Output of a DFT surrogate for possibly hypothetical materials (not simulated directly):

β-Ga1.25Al0.75O3/β-Al0.25In0.25Ga1.5O3 interface, pseudomorphic on β-Al0.75Ga1.25O3(−201) by an ML model of a dielectric-dependent hybrid with spin–orbit coupling (remark: this method failed a lab check) -> conduction-band edge of β-Al0.25In0.25Ga1.5O3 above that of β-Al0.75Ga1.25O3 -0.54 eV
β-Ga1.75Al0.25O3/β-Ga1.5In0.5O3 interface, pseudomorphic on β-Ga2O3(010) by an ML model of a dielectric-dependent hybrid with spin–orbit coupling (remark: this method failed a lab check) -> conduction-band edge of β-In0.5Ga1.5O3 above that of β-Al0.25Ga1.75O3 -0.75 eV
YLuO3/Ba0.5Sr0.5Hf0.25Ti0.75O3 on NdScO3(001) by an ML model of a dielectric-dependent hybrid with spin–orbit coupling (remark: this method failed a lab check) -> conduction-band edge of Ba0.5Sr0.5Hf0.25Ti0.75O3 above that of YLuO3 -3.16 eV
PbTi0.5Sn0.5O3/Sr0.5Ca0.5Sn0.25Ti0.75O3 interface, pseudomorphic on PbSn0.5Ti0.5O3(001) by an ML model of a dielectric-dependent hybrid with spin–orbit coupling (remark: this method failed a lab check) -> conduction-band edge of Sr0.5Ca0.5Sn0.25Ti0.75O3 above that of PbSn0.5Ti0.5O3 -0.28 eV
LaSc0.75Ga0.25O3/Pb0.5Sr0.5TiO3 interface, pseudomorphic on Ba0.5Pb0.5Zr0.5Ge0.5O3(001) by an ML model of a dielectric-dependent hybrid with spin–orbit coupling (remark: this method failed a lab check) -> conduction-band edge of Sr0.5Pb0.5TiO3 above that of LaGa0.25Sc0.75O3 -2.83 eV
LaAl0.75Sc0.25O3/BaZrO3 on PbSn0.5Ti0.5O3(001) by an ML model of a dielectric-dependent hybrid with spin–orbit coupling (remark: this method failed a lab check) -> conduction-band edge of BaZrO3 above that of LaAl0.75Sc0.25O3 -1.16 eV
Ag0.5K0.5NbO3/NaTaO3 interface, pseudomorphic on KTaO3(001) by an ML model of a dielectric-dependent hybrid with spin–orbit coupling (remark: this method failed a lab check) -> conduction-band edge of NaTaO3 above that of K0.5Ag0.5NbO3 0.89 eV
Pb0.5Sr0.5HfO3/LaY0.5Al0.5O3 interface, pseudomorphic on BaHf0.75Ge0.25O3(001) by an ML model of a dielectric-dependent hybrid with spin–orbit coupling (remark: this method failed a lab check) -> conduction-band edge of LaAl0.5Y0.5O3 above that of Sr0.5Pb0.5HfO3 1.65 eV
LaInO3/CaSnO3 interface, pseudomorphic on NdScO3(001) by an ML model of a dielectric-dependent hybrid with spin–orbit coupling (remark: this method failed a lab check) -> conduction-band edge of CaSnO3 above that of LaInO3 -1.19 eV
Ca0.5Ba0.5HfO3/Ca0.5Sr0.5ZrO3 interface, pseudomorphic on LaScO3(001) by an ML model of a dielectric-dependent hybrid with spin–orbit coupling (remark: this method failed a lab check) -> conduction-band edge of Sr0.5Ca0.5ZrO3 above that of Ba0.5Ca0.5HfO3 -0.04 eV
KNbO3/Ag0.5K0.5NbO3 interface, pseudomorphic on K0.5Ag0.5Ta0.5Nb0.5O3(001) by an ML model of a dielectric-dependent hybrid with spin–orbit coupling (remark: this method failed a lab check) -> conduction-band edge of K0.5Ag0.5NbO3 above that of KNbO3 0.06 eV
β-Al1.5In0.25Ga0.25O3/β-Al0.5In0.25Ga1.25O3 interface, pseudomorphic on β-Al0.25Ga1.75O3(001) by an ML model of a dielectric-dependent hybrid with spin–orbit coupling (remark: this method failed a lab check) -> conduction-band edge of β-Al0.5In0.25Ga1.25O3 above that of β-Al1.5In0.25Ga0.25O3 -0.68 eV
PbGe0.75Ti0.25O3/AgNb0.75Ta0.25O3 interface, pseudomorphic on KNbO3(001) by an ML model of a dielectric-dependent hybrid with spin–orbit coupling (remark: this method failed a lab check) -> conduction-band edge of AgTa0.25Nb0.75O3 above that of PbTi0.25Ge0.75O3 -0.31 eV
β-Ga1.5Al0.5O3/β-In0.25Al0.75GaO3 interface, pseudomorphic on β-Al1.5Ga0.5O3(−201) by an ML model of a dielectric-dependent hybrid with spin–orbit coupling (remark: this method failed a lab check) -> conduction-band edge of β-Al0.75In0.25GaO3 above that of β-Al0.5Ga1.5O3 0.10 eV
Sr0.5Pb0.5Zr0.75Sn0.25O3/Sr0.5Ba0.5HfO3 interface, pseudomorphic on SrTiO3(001) by an ML model of a dielectric-dependent hybrid with spin–orbit coupling (remark: this method failed a lab check) -> conduction-band edge of Ba0.5Sr0.5HfO3 above that of Sr0.5Pb0.5Zr0.75Sn0.25O3 0.58 eV
CaGeO3/LaScO3 interface, pseudomorphic on K0.5Ag0.5TaO3(001) by an ML model of a dielectric-dependent hybrid with spin–orbit coupling (remark: this method failed a lab check) -> conduction-band edge of LaScO3 above that of CaGeO3 2.92 eV
LaScO3/SrSnO3 interface, pseudomorphic on Sr0.5Pb0.5TiO3(001) by an ML model of a dielectric-dependent hybrid with spin–orbit coupling (remark: this method failed a lab check) -> conduction-band edge of SrSnO3 above that of LaScO3 -2.43 eV
PbTiO3/AgNb0.75Ta0.25O3 interface, pseudomorphic on CaZr0.5Ge0.5O3(001) by an ML model of a dielectric-dependent hybrid with spin–orbit coupling (remark: this method failed a lab check) -> conduction-band edge of AgTa0.25Nb0.75O3 above that of PbTiO3 -0.39 eV
β-Al1.5In0.5O3/β-Al1.25In0.5Ga0.25O3 on β-In0.25Ga1.75O3(010) by an ML model of a dielectric-dependent hybrid with spin–orbit coupling (remark: this method failed a lab check) -> conduction-band edge of β-Al1.25In0.5Ga0.25O3 above that of β-Al1.5In0.5O3 -0.39 eV
PbTiO3/LaYO3 interface, pseudomorphic on CaTiO3(001) by an ML model of a dielectric-dependent hybrid with spin–orbit coupling (remark: this method failed a lab check) -> conduction-band edge of LaYO3 above that of PbTiO3 3.39 eV
β-Al0.25In0.5Ga1.25O3/β-Al1.5In0.25Ga0.25O3 interface, pseudomorphic on β-Ga2O3(−201) by an ML model of a dielectric-dependent hybrid with spin–orbit coupling (remark: this method failed a lab check) -> conduction-band edge of β-Al1.5In0.25Ga0.25O3 above that of β-Al0.25In0.5Ga1.25O3 1.03 eV
β-AlGa0.75In0.25O3/β-Al0.5In0.25Ga1.25O3 interface, pseudomorphic on β-Al1.25In0.25Ga0.5O3(001) by an ML model of a dielectric-dependent hybrid with spin–orbit coupling (remark: this method failed a lab check) -> conduction-band edge of β-Al0.5In0.25Ga1.25O3 above that of β-AlIn0.25Ga0.75O3 -0.35 eV
Ba0.5Sr0.5Hf0.25Sn0.75O3/NaNbO3 on SrTiO3(001) by an ML model of a dielectric-dependent hybrid with spin–orbit coupling (remark: this method failed a lab check) -> conduction-band edge of NaNbO3 above that of Ba0.5Sr0.5Hf0.25Sn0.75O3 -1.59 eV
LaScO3/PbHf0.25Zr0.75O3 interface, pseudomorphic on GdScO3(001) by an ML model of a dielectric-dependent hybrid with spin–orbit coupling (remark: this method failed a lab check) -> conduction-band edge of PbZr0.75Hf0.25O3 above that of LaScO3 -2.40 eV
BaSnO3/LaLu0.25Al0.75O3 interface, pseudomorphic on LaSc0.5In0.5O3(001) by an ML model of a dielectric-dependent hybrid with spin–orbit coupling (remark: this method failed a lab check) -> conduction-band edge of LaAl0.75Lu0.25O3 above that of BaSnO3 3.40 eV
CaHfO3/NaSbO3 interface, pseudomorphic on SrHf0.5Sn0.5O3(001) by an ML model of a dielectric-dependent hybrid with spin–orbit coupling (remark: this method failed a lab check) -> conduction-band edge of NaSbO3 above that of CaHfO3 -4.04 eV
β-Ga0.75Al1.25O3/β-Al1.25In0.5Ga0.25O3 interface, pseudomorphic on β-Al0.5Ga1.5O3(−201) by an ML model of a dielectric-dependent hybrid with spin–orbit coupling (remark: this method failed a lab check) -> conduction-band edge of β-Al1.25In0.5Ga0.25O3 above that of β-Al1.25Ga0.75O3 -0.50 eV
PbGe0.25Zr0.75O3/K0.5Na0.5Ta0.25Nb0.75O3 interface, pseudomorphic on LaYO3(001) by an ML model of a dielectric-dependent hybrid with spin–orbit coupling (remark: this method failed a lab check) -> conduction-band edge of K0.5Na0.5Ta0.25Nb0.75O3 above that of PbZr0.75Ge0.25O3 -1.02 eV
PbTiO3/Ba0.5Pb0.5Zr0.5Ge0.5O3 interface, pseudomorphic on SrTiO3(001) by an ML model of a dielectric-dependent hybrid with spin–orbit coupling (remark: this method failed a lab check) -> conduction-band edge of Ba0.5Pb0.5Zr0.5Ge0.5O3 above that of PbTiO3 1.38 eV
β-Al0.75In0.5Ga0.75O3/β-Ga1.25Al0.75S3 interface, pseudomorphic on β-Al0.25In0.25Ga1.5O3(001) by an ML model of a dielectric-dependent hybrid with spin–orbit coupling (remark: this method failed a lab check) -> conduction-band edge of β-Al0.75Ga1.25S3 above that of β-Al0.75In0.5Ga0.75O3 0.16 eV
Pb0.5Sr0.5HfO3/PbHfO3 interface, pseudomorphic on KTa0.25Nb0.75O3(001) by an ML model of a dielectric-dependent hybrid with spin–orbit coupling (remark: this method failed a lab check) -> conduction-band edge of PbHfO3 above that of Sr0.5Pb0.5HfO3 -0.90 eV
β-Ga0.5Al1.5O3/β-Al0.75In0.5Ga0.75O3 interface, pseudomorphic on β-Al0.5Ga1.5O3(−201) by an ML model of a dielectric-dependent hybrid with spin–orbit coupling (remark: this method failed a lab check) -> conduction-band edge of β-Al0.75In0.5Ga0.75O3 above that of β-Al1.5Ga0.5O3 -1.13 eV